Estimates, from a fitted model

# ML-estimated Debye temperature [K]
Ru<sub>3</sub>Pt (I4/mmm) | 452
CdI | 123
BaCuAsF (P4/nmm) | 264
Cu2Os2O7 | 399
La<sub>5</sub>Ti<sub>3</sub>O | 205
Re<sub>7</sub>O<sub>3</sub> | 394
LaSbIr | 226
Ga<sub>0.04</sub>In<sub>0.04</sub>TeSn<sub>0.57</sub>Ge<sub>0.38</sub> | 178
Eu<sub>3</sub>Mg<sub>6</sub>Ga<sub>2</sub>P<sub>8</sub> | 341
Mg<sub>3</sub>Al<sub>2</sub>Rh<sub>6</sub> | 417
CsMg<sub>4</sub>Sb<sub>3</sub> | 206
LaCo<sub>4</sub>As<sub>12</sub> | 405
La<sub>3</sub>Mn<sub>4</sub>Sb<sub>13</sub> | 220
SrCu<sub>2</sub>As<sub>1.6</sub>Sb<sub>0.4</sub> | 227
LaClS<sub>2</sub> | 263
Nb<sub>1.3</sub>Mn<sub>1.7</sub> (P6<sub>3</sub>/mmc) | 403